Approximate values from a learned model for known or invented materials (not calculations).

Calculations on glassy Ge-W-O (cation ratio Ge:W = 54:46) with ML-r2SCAN+rVV10 (remark: a learned potential made the glass) yield a formation energy of -1.9 eV/atom. With ML-r2SCAN+rVV10, we obtain for glassy germanium-silicon-tellurium-selenium (14 at.% Ge, 29 at.% Si, 51 at.% Te and 6 at.% Se) (remark: a learned potential made the glass) a formation energy of 0.0 eV/atom. With ML-r2SCAN+rVV10, we obtain for glassy titanium-silicon-antimony (29 at.% Ti, 28 at.% Si and 43 at.% Sb) (remark: a learned potential made the glass) a formation energy of -0.1 eV/atom. Calculations on glassy Ta-Zr-In-O (cation ratio Ta:Zr:In = 56:35:9) with ML-r2SCAN+rVV10 (remark: a learned potential made the glass) yield a formation energy of -3.2 eV/atom. Calculations on melt-quenched amorphous cobalt-iron-zirconium-carbon (54 at.% Co, 29 at.% Fe, 7 at.% Zr and 10 at.% C) with ML-r2SCAN (remark: a learned potential made the glass) yield a formation energy of 0.1 eV/atom. With ML-r2SCAN+rVV10, we obtain for glassy Ga-Si-La-O (cation ratio Ga:Si:La = 70:16:14) (remark: a learned potential made the glass) a formation energy of -2.4 eV/atom. With ML-r2SCAN+rVV10, we obtain for amorphous Ga58La42 oxide (remark: a learned potential made the glass) a formation energy of -2.8 eV/atom. With ML-r2SCAN+rVV10, we obtain for glassy Si₂₅.₉Na₁₀.₂Ba₁₀.₂O₂₆.₉N₂₆.₉ (remark: a learned potential made the glass) a formation energy of -2.0 eV/atom. Calculations on glassy Hf/B-doped TeO₂ (12 cation % Hf and 2 cation % B) with ML-r2SCAN+rVV10 (remark: a learned potential made the glass) yield a formation energy of -1.4 eV/atom. Calculations on amorphous Y32As29Lu26Hf13 oxide with ML-r2SCAN+rVV10 (remark: a learned potential made the glass) yield a formation energy of -3.2 eV/atom. Calculations on amorphous Si52La48 oxide with ML-r2SCAN+rVV10 (remark: a learned potential made the glass) yield a formation energy of -3.4 eV/atom. With ML-r2SCAN+rVV10, we obtain for amorphous B17As7Se76 (remark: a learned potential made the glass) a formation energy of -0.1 eV/atom. Calculations on glassy Sr-doped HfO₂ (12 cation % Sr) with ML-r2SCAN+rVV10 (remark: a learned potential made the glass) yield a formation energy of -3.7 eV/atom. Calculations on glassy silicon-arsenic-selenium (24 at.% Si, 16 at.% As and 60 at.% Se) with ML-r2SCAN+rVV10 (remark: a learned potential made the glass) yield a formation energy of -0.3 eV/atom. Calculations on glassy Ga-Si-La-Al-O (cation ratio Ga:Si:La:Al = 52:25:12:11) with ML-r2SCAN+rVV10 (remark: a learned potential made the glass) yield a formation energy of -2.6 eV/atom. Calculations on amorphous In43Sr57 with ML-r2SCAN+rVV10 (remark: a learned potential made the glass) yield a formation energy of -0.3 eV/atom. Calculations on glassy Hf-Nb-Zr-O (cation ratio Hf:Nb:Zr = 65:22:13) with ML-r2SCAN+rVV10 (remark: a learned potential made the glass) yield a formation energy of -3.5 eV/atom. With ML-r2SCAN+rVV10, we obtain for glassy Sn-W-Si-O (cation ratio Sn:W:Si = 54:24:22) (remark: a learned potential made the glass) a formation energy of -2.1 eV/atom. Calculations on amorphous Bi63Zr37 oxynitride with 54% N with ML-r2SCAN+rVV10 (remark: a learned potential made the glass) yield a formation energy of -1.5 eV/atom. Calculations on glassy germanium-tellurium-sulfur (38 at.% Ge, 45 at.% Te and 17 at.% S) with ML-r2SCAN+rVV10 (remark: a learned potential made the glass) yield a formation energy of 0.0 eV/atom. Calculations on glassy Hf-Si-Y-Sc-O (cation ratio Hf:Si:Y:Sc = 64:17:13:6) with ML-r2SCAN+rVV10 (remark: a learned potential made the glass) yield a formation energy of -3.6 eV/atom. With ML-r2SCAN+rVV10, we obtain for amorphous Si55Ti45 oxide (remark: a learned potential made the glass) a formation energy of -3.1 eV/atom. With ML-r2SCAN+rVV10, we obtain for glassy Sn/In-doped Al₂O₃ (17 cation % Sn and 6 cation % In) (remark: a learned potential made the glass) a formation energy of -2.8 eV/atom. With ML-r2SCAN+rVV10, we obtain for glassy Y-doped Nb₂O₅ (20 cation % Y) (remark: a learned potential made the glass) a formation energy of -3.0 eV/atom. With ML-r2SCAN+rVV10, we obtain for amorphous As51Ge13Se22S14 (remark: a learned potential made the glass) a formation energy of 0.0 eV/atom. With ML-r2SCAN+rVV10, we obtain for amorphous Hf46Ta34Nb20 oxide (remark: a learned potential made the glass) a formation energy of -3.3 eV/atom. Calculations on glassy Mg-doped HfO₂ (18 cation % Mg) with ML-r2SCAN+rVV10 (remark: a learned potential made the glass) yield a formation energy of -3.6 eV/atom. Calculations on glassy titanium-silicon-nitrogen (19 at.% Ti, 49 at.% Si and 32 at.% N) with ML-r2SCAN (remark: a learned potential made the glass) yield a formation energy of -0.7 eV/atom. With ML-r2SCAN+rVV10, we obtain for glassy N:H (38 at.% H, 1.951 g/cm3) (remark: a learned potential made the glass) a formation energy of -0.1 eV/atom. Calculations on glassy Zr/La-doped Nb₂O₅ (10 cation % Zr and 7 cation % La) with ML-r2SCAN+rVV10 (remark: a learned potential made the glass) yield a formation energy of -3.0 eV/atom. Calculations on glassy germanium-antimony-phosphorus-sulfur (4 at.% Ge, 12 at.% Sb, 13 at.% P and 71 at.% S) with ML-r2SCAN+rVV10 (remark: a learned potential made the glass) yield a formation energy of -0.1 eV/atom. Calculations on glassy W/Ge-doped MgO (10 cation % W and 9 cation % Ge) with ML-r2SCAN+rVV10 (remark: a learned potential made the glass) yield a formation energy of -2.7 eV/atom.